{"formula": "Ge16Hg7Pt", "sg": "P-1", "xc": "ML-r²SCAN+rVV10", "predicted VBM–CBM gap [eV]": 0.0}
{"formula": "LaPd2Sb2", "sg": "Pnma", "xc": "ML-r²SCAN+rVV10", "predicted VBM–CBM gap [eV]": 0.0}
{"formula": "Cu6La6NbZr6", "sg": "R-3", "xc": "ML-r²SCAN", "predicted VBM–CBM gap [eV]": 0.0}
{"formula": "Ir2Ni5Si", "sg": "P4/mmm", "xc": "ML-r²SCAN", "predicted VBM–CBM gap [eV]": 0.0}